Formula & Symmetry & Theory & Static relative permittivity \\
\hline
rhombohedral CdIn₂SiN₄ & R-3m & ML-r2SCAN & 20 \\
monoclinic NaGeSbO₅ & C2/c & ML-r2SCAN & 10 \\
tetragonal HgBeTe₂ & I-42d & ML-r²SCANh & 13 \\
orthorhombic ordered Ba₀.₅Sr₀.₅I₂ & P2₁2₁2₁ & ML-r²SCAN and r²SCAN+rVV10 & 9 \\